Nb3Ni6Ga2 in Im-3m by ML-GGA-PBEsol -> resistivity ρ at 300 K 119 μΩ-cm
V3GaNiPd2W2 in Immm by ML-PBEsol + spin-orbit coupling -> resistivity ρ at 300 K 52 μΩ-cm
tetragonal Ti$_9$InB$_3$N$_3$ in P4$_2$/mnm by ML-GGA-PBEsol -> resistivity ρ at 300 K 50 μΩ-cm
tetragonal TaV$_2$C in P4/nmm by ML-r²SCAN -> resistivity ρ at 300 K 26.5 μΩ-cm
orthorhombic Ti$_2$CrSi$_6$ in C222 by ML-r²SCAN -> resistivity ρ at 300 K 27.1 μΩ-cm
monoclinic Hf$_3$ReC$_2$ in C2/m by ML-r²SCAN -> resistivity ρ at 300 K 38.5 μΩ-cm
orthorhombic Te$_6$Ru$_4$SeS in Cmm2 by ML-r²SCAN -> resistivity ρ at 300 K 62 μΩ-cm
orthorhombic Hf$_3$Ru$_4$Ga in Pmmm by ML-r²SCAN -> resistivity ρ at 300 K 9.2 μΩ-cm
rhombohedral NiPd$_3$Sb$_8$ in R-3 by ML-r²SCAN -> resistivity ρ at 300 K 29.7 μΩ-cm
cubic PdP$_3$ (palladium triphosphide) in Im-3 by ML-r²SCAN -> resistivity ρ at 300 K 94 μΩ-cm
Sc2HfNbW4 in P4/mmm, #123 by ML-r²SCAN -> resistivity ρ at 300 K 32.1 μΩ-cm
rhombohedral ScMn$_6$Al$_9$O$_2$ in R3 by ML-GGA-PBEsol -> resistivity ρ at 300 K 141 μΩ-cm
orthorhombic Sr$_2$CuBaSi$_2$ in Fmmm by ML-r²SCAN -> resistivity ρ at 300 K 111 μΩ-cm
tetragonal SrAu$_2$ in I4/mmm by ML-r²SCAN -> resistivity ρ at 300 K 13.6 μΩ-cm
tetragonal MoGeSb in P4/nmm by ML-PBEsol + spin-orbit coupling -> resistivity ρ at 300 K 49 μΩ-cm
tetragonal Ac$_5$Eu$_5$Sb$_8$S$_2$ in I4/m by ML-PBEsol + spin-orbit coupling -> resistivity ρ at 300 K 77 μΩ-cm
orthorhombic UTiN$_2$ in Pnma by ML-r²SCAN -> resistivity ρ at 300 K 75 μΩ-cm
cubic CeMg$_3$ in Fm-3m by ML-GGA-PBEsol -> resistivity ρ at 300 K 21.3 μΩ-cm
tetragonal Pd$_2$In$_2$Bi in P4/mbm by ML-r²SCAN -> resistivity ρ at 300 K 19.4 μΩ-cm
tetragonal TaMoN in P4/nmm by ML-GGA-PBEsol -> resistivity ρ at 300 K 10.3 μΩ-cm
Y2ZnB2 in Cmmm, #65 by ML-GGA-PBEsol -> resistivity ρ at 300 K 28.4 μΩ-cm
ScZnSi in P63/mmc by ML-r²SCAN -> resistivity ρ at 300 K 26.8 μΩ-cm
tetragonal Sc$_3$Co$_2$Ag in P4/mmm by ML-PBEsol + spin-orbit coupling -> resistivity ρ at 300 K 15.3 μΩ-cm
monoclinic Cr$_2$Ru$_5$ in C2/c by ML-r²SCAN -> resistivity ρ at 300 K 44.0 μΩ-cm